Machine-learning estimates for known or invented materials.

ML-r²SCAN run on Ti₈GaMo₄S₃N₄ (R3̄m) finished: plasma energy = 3.1 eV
an ML model of the study of adsorption in HSE06+D4 (starting from r²SCAN's structures) run on Y₂V₂Ge₂C(110) surface (I4/mmm) finished: ΔE_O* (HSE06+D4) = -2.6 eV
ML-HSE06 run on BaGa₂Se₄ (Cccm) finished: predicted E_gap = 2.8 eV
ML-r²SCAN run on amorphous Si79La21 oxynitride with 32% N (remark: a learned potential made the glass) finished: predicted electronic band gap taking tail states into account = 3.4 eV